Surrogate-model predictions.

Calculations on Y10Bi3Se3 (P63cm) with ML-r2SCAN+rVV10 yield a total density of states (TDOS) at EF of 0.46 per eV per atom.
Calculations on IrTa3Rh2 (P63/mmc) with ML-DFT-r2SCAN yield a lowest plasma frequency ωp of 3.9 eV.
With ML-r2SCAN+rVV10 shifted to the HSE06 gap, we obtain for Cs3Li2GeSbS7 (P-4m2) a Vd of 16.
Calculations on BiPSe3 (Cm) with ML-r2SCAN+rVV10 yield an amorphous limit of the lattice thermal conductivity of 0.34 W/mK.